At the ML-r2SCAN meta-GGA level, orthorhombic Mn4PdRhY2 in Amm2, orthorhombic shows a bulk modulus of 87 GPa.

According to ML-r2SCAN meta-GGA, Na2Cr8InGaS16 in P212121 has a static dielectric constant of 12.5.

At the ML-r2SCAN meta-GGA level, hexagonal FeP in P63/mcm, hexagonal shows a plasma frequency of 1.99 eV.

According to ML-r²SCAN+rVV10, InP(110) with a HoMg(110) overlayer, coincidence cell 2 (remark: this method failed a lab check) has a work of separation of 2.29 J/m².

According to ML-HSE06+SOC, the Al0.625Ga0.375As0.125Sb0.875–Al0.5Ga0.5Sb heterointerface, (110) orientation, at the in-plane lattice constant of In0.25Al0.75Sb (remark: this method failed a lab check) has an electron barrier from the first layer into the second of 0.02 eV.

At the ML-HSE06+SOC level, the In0.3125Ga0.6875As–InP0.5Sb0.5 heterointerface, (001) orientation, at the in-plane lattice constant of GaSb (remark: this method failed a lab check) shows an electron barrier from the first layer into the second of 0.44 eV.

According to ML-r2SCAN meta-GGA, tetragonal Ni7AsP2 in I4/mmm, tetragonal has a plasma frequency of 4.17 eV.

According to ML-r²SCAN on a learned potential's paths, Vac(Hg) migration in tetragonal HgCuAgGeS4 in I-4, tetragonal (ion charge: 1, path: the easiest) has a migration barrier of 0.89 eV.

At the ML-r2SCAN meta-GGA level, a neutral As vacancy defect in monoclinic VAsSi in P21/m, monoclinic (As-rich conditions) shows a formation energy of 1.98 eV.

At the ML-HSE06+SOC level, the InAs0.375P0.625–Al0.9375Ga0.0625Sb heterointerface, (110) orientation, at the in-plane lattice constant of GaSb (remark: this method failed a lab check) shows an electron barrier from the first layer into the second of 1.24 eV.

According to ML-HSE06 hybrid DFT, monoclinic Ca2Sc2B4O11 in C2/c, monoclinic has an electronic permittivity of 3.04.

At the ML-r²SCAN+rVV10 level, tetragonal PbBaCl4 in P4/mmm, tetragonal shows a bulk modulus of 38.7 GPa.

At the ML-r²SCAN+rVV10 level, amorphous 61.1SnO2-20.1Al2O3-18.8In2O3 (mol%) (remark: a learned potential made the glass) shows a density of 5.91 g/cm³.

At the ML-r²SCAN+rVV10 with HSE06 band edges level, LiB3O5(100) contacted by BaPd(010) (remark: this method failed a lab check) shows an electron barrier of 2.26 eV.

According to ML-r2SCAN meta-GGA, a (101)-oriented orthorhombic Pd6Hf5 surface in Cmmm, orthorhombic has a surface energy of 1.79 J/m2.

According to ML-r2SCAN meta-GGA, orthorhombic Hg5Cd15Te4O16 in F222, orthorhombic has a bulk modulus of 73 GPa.